Surrogate-model predictions

Crystal; Method; Remark; Work of separation [J m-2]
Mg₂Sn(110) on an InP(110) substrate; surrogate r2SCAN+rVV10; -; 0.89
P-6m2 MoP(10-11) on Pbcn CaB2O4(001); surrogate r2SCAN+rVV10; this method failed a lab check: work of separation; 0.74
Fm-3m BaO(100) on Fm-3m LaN(100); surrogate r2SCAN+rVV10; -; 1.32
Ru₂Si(100) on a Zr₅Te₄(110) substrate; surrogate r2SCAN+rVV10; -; 2.7
I4/mcm Mo5Si3(110) on P-4m2 Ga2AsP(100) [zincblende (110)]; surrogate r2SCAN+rVV10; this method failed a lab check: work of separation; 2.16
RuP₂(010) on a KAuO₂(001) substrate; surrogate r2SCAN+rVV10; -; 0.33
Cmcm ZrGe2(010) on I-42m Ag2ZnSnS4(001); surrogate r2SCAN+rVV10; this method failed a lab check: work of separation; 1.59
Nb₆C₅(110) on a Co₂Si(101) substrate; surrogate r2SCAN+rVV10; -; 4.45
YCuO₂(10-10) on a RbLuO₂(10-14) substrate; surrogate r2SCAN+rVV10; -; 0.99
Pt₂Ge₃(100) on a HfSiS(001) substrate; surrogate r2SCAN+rVV10; -; 1
Fm-3m Au(111) on P-3m1 Ni2In3(01-11); surrogate r2SCAN+rVV10; -; 2.14
I4/mmm In(001) on Fm-3m SrF2(110); surrogate r2SCAN+rVV10; this method failed a lab check: work of separation; 0.34